Machine-learning estimates, not calculations

NbSe<sub>2</sub>(0001) [P6<sub>3</sub>/mmc]/Nb<sub>3</sub>Pt(100) [Pm-3n] junction by ML-predicted r²SCAN+rVV10 → ideal work of separation (W<sub>sep</sub>) 2.31 J m-2
ZrW<sub>2</sub>(110) [Fd-3m]/TiSi<sub>2</sub>(021) [Cmcm] junction by ML-predicted r²SCAN+rVV10 → ideal work of separation (W<sub>sep</sub>) 4.65 J m-2
Y<sub>2</sub>BiO<sub>2</sub>(001) [I4/mmm]/Bi<sub>2</sub>Al<sub>4</sub>O<sub>9</sub>(100) [Pbam] junction by ML-predicted r²SCAN+rVV10 (remark: this method failed a lab check: work of separation) → ideal work of separation (W<sub>sep</sub>) 1.73 J m-2
Ga(111) [Cmce]/Mg<sub>2</sub>Sn(111) [Fm-3m] junction by ML-predicted r²SCAN+rVV10 (remark: this method failed a lab check: work of separation) → ideal work of separation (W<sub>sep</sub>) 1.13 J m-2
YSi<sub>2</sub>(10-10) [P6/mmm]/Cs<sub>2</sub>HgO<sub>2</sub>(001) [I4/mmm] junction by ML-predicted r²SCAN+rVV10 (remark: this method failed a lab check: work of separation) → ideal work of separation (W<sub>sep</sub>) 0.36 J m-2
ThNi<sub>2</sub>(0001) [P6/mmm]/W(111) [Pm-3n] junction by ML-predicted r²SCAN+rVV10 → ideal work of separation (W<sub>sep</sub>) 5.93 J m-2
Fm-3m Ir(111) on C2/m MgV2O6(001) by ML-predicted r²SCAN+rVV10 (remark: this method failed a lab check: work of separation) → ideal work of separation (W<sub>sep</sub>) 1.27 J m-2
Pt(100) [Fm-3m]/SrMg(100) [Pm-3m] junction by ML-predicted r²SCAN+rVV10 → ideal work of separation (W<sub>sep</sub>) 4.36 J m-2
P-62m TaN(10-11) on Fm-3m Co2MnSi(110) by ML-predicted r²SCAN+rVV10 → ideal work of separation (W<sub>sep</sub>) 3.01 J m-2
WC(10-10) [P-6m2]/TiAlN<sub>2</sub>(001) [P4/mmm] [rock salt (100)] junction by ML-predicted r²SCAN+rVV10 → ideal work of separation (W<sub>sep</sub>) 4.31 J m-2
P4/mmm MnGa(001) on P4/mmm Ba2Nb5O9(001) by ML-predicted r²SCAN+rVV10 → ideal work of separation (W<sub>sep</sub>) 1.8 J m-2
P4/mmm NbIr(100) on P63/mmc MoS2(0001) by ML-predicted r²SCAN+rVV10 (remark: this method failed a lab check: work of separation) → ideal work of separation (W<sub>sep</sub>) 1.89 J m-2